Machine-learning estimates, not calculations

Crystal, Space group, System, Method, Remark, Result
HfO2, Pca21, Nb on Hf's site next to interstitial O, ML-HSE06, shallow levels aren't counted, ε(-1/-2) above the valence band maximum 4.14 eV
theta-Al2O3, -, W on the Al sublattice and Cd at a site normally held by Al on neighbouring sites, ML-estimated HSE06, shallow levels aren't counted, E_C − ε(0/-1) 1.61 eV